Estimates, from a fitted model

Each compound, then its ML-estimated fundamental gap [eV]
Ba2V4S3O18 = 2.1
Ag3Dy2RbSe5 = 1.7
Cs3Bi1.06Sb0.94Br9 = 2.4
KScBe2O3F2 = 6.8
Lu10.96Tm0.04Y5O24 = 5.5
Y4Fe(SbS5)2 (space group Pbcm) = 1.0
TlCeS4 = 1.8
InRbTe2 = 1.9
SnRb2I4Cl2 (space group Fm-3m) = 1.7
KLi3.9H0.1NbO5 (space group P-1) = 4.7
MnSnO2 = 2.0
Na4.8Tl0.2AlTe4 = 2.3
Sn0.65Co0.35O2 = 1.7
Nb2Ta2Ca5O15 = 4.0
Cd0.75Zn0.25Te = 1.6
Ca2Sb0.9Bi0.1N3 (space group P63mc) = 2.2
La5P2O9Cl3 = 5.2
Li5.94Na0.06SrS4 = 4.1
Si0.95Sn0.05Te2 = 1.4
NaBi5S8 = 1.0
PbTe0.5Se0.35S0.075O0.075 = 0.40
Cd0.9Ga0.1S = 2.5
BaSc2S4 (space group Pnma) = 2.4
GdAgO2 = 3.6